Properties predicted by machine learning for materials that may not exist (not simulated directly).

- C6H4N4O2Zn (P212121): ML-r²SCAN largest piezoelectric energy harvesting (PEH) figure of merit 0.30 GPa
- Al2Ni2CaN4 (Cm): ML-r²SCAN largest piezoelectric energy harvesting (PEH) figure of merit 11.88 GPa
- V2Mg4O9 (I422): ML-r²SCAN largest piezoelectric energy harvesting (PEH) figure of merit 0.48 GPa
- MgSnAsP (I212121): ML-r²SCAN+rVV10 and r²SCAN largest piezoelectric energy harvesting (PEH) figure of merit 0.13 GPa
- SnBe2AcGeP5 (P2221): ML-r²SCAN largest piezoelectric energy harvesting (PEH) figure of merit 0.39 GPa
- AlInZnTe3S (P1): ML-r²SCAN+rVV10 and r²SCAN largest piezoelectric energy harvesting (PEH) figure of merit 0.34 GPa
- Sn2PtFeNb2 (I-42d): ML-r²SCAN largest piezoelectric energy harvesting (PEH) figure of merit 15.62 GPa
- HgIn2MgGe2P6 (I-4): ML-r²SCAN+rVV10 and r²SCAN largest piezoelectric energy harvesting (PEH) figure of merit 0.18 GPa